Estimated by a model fitted to DFT

Calculations on Na(110) on Li3PO4(110) with estimated r2SCAN+rVV10 (remark: this method failed a lab check: a work of adhesion's change between two substrates) yield an ideal work of separation (W_sep) of 0.37 J/m2.
With estimated r2SCAN+rVV10, we obtain for Ca(001) on Y-ended YB2(11−21) (remark: this method has passed no lab check, and failed one on pairs that react) an ideal work of separation (W_sep) of 1.25 J/m2.
Calculations on the Ta2GaC(0001)/MgBr2(0001) interface with estimated r2SCAN+rVV10 (remark: this method failed a lab check: work of separation) yield a separation work of 0.19 J/m2.
Calculations on the Ca(110)/Ca3SnO(110) interface with estimated r2SCAN+rVV10 (remark: this method failed a lab check: work of separation) yield a separation work of 1.08 J/m2.